Approximate values from a learned model (not calculations).

Q: What does ML-r2SCAN meta-GGA give for a neutral O monovacancy in Pb$_2$V$_2$O$_7$ (lead pyrovanadate) (P-1, #2) (oxygen-rich environment)?
A: The formation energy is 3.90 eV.

Q: What does ML-r2SCAN meta-GGA give for a neutral Bi vacancy in BiInO2 (P21/m) (Bi-rich)?
A: The formation energy is 1.07 eV.